Machine-learning estimates, not calculations

Calculations on Cd on Si's site next to Ti on Si's site in 4H-SiC with estimated HSE06 yield a E_B (neutral) of 0.16 eV. With ML-predicted HSE06, we obtain for one P atom in place of a host Si atom next to Y substituting for Si in α-quartz SiO2 (P3221) a stabilization energy of the pair in P_Si(+1) + Y_Si(-1) → P_Si–Y_Si(0) of 1.63 eV. Calculations on a nearest-neighbor pair of P in place of one Hf atom and As in place of one O atom in monoclinic HfO2 (P21/c) with estimated HSE06 yield a reaction energy gain for As_O(+7) + P_Hf(+1) → As_O–P_Hf(+8) of 0.42 eV. Calculations on one Ni atom in place of a host La atom in the first coordination shell of one Si atom in place of a host La atom in hexagonal La2O3 with ML-estimated HSE06 yield a binding energy (positive if they attract) (Ni_La(+1) + Si_La(+1) → Ni_La–Si_La(+2)) of 0.41 eV. With ML-HSE06, we obtain for the Mg_Sn-Sn_O complex in rutile SnO2 (P42/mnm) a binding energy for Mg_Sn(-2) + Sn_O(+2) → Mg_Sn–Sn_O(0) of 3.19 eV. Calculations on interstitial Li next to interstitial Si in silicon with ML-estimated HSE06 yield a binding energy (positive if they attract) (between neutral defects) of 1.2 eV. Calculations on N at a site normally held by P as a nearest neighbour of a single Cu atom replacing In in zinc-blende InP with surrogate HSE06 yield a stabilization energy of the pair in Cu_In(-2) + N_P(0) → Cu_In–N_P(-2) of 0.06 eV. Calculations on a single W atom replacing Hf directly beside the C_Hf substitutional defect in Hf0.5Zr0.5O2 in hafnia's polar orthorhombic form, with Hf and Zr in alternate (001) planes with ML-HSE06 yield an energy released by the reaction C_Hf(+2) + W_Hf(+2) → C_Hf–W_Hf(+4) of 0.43 eV.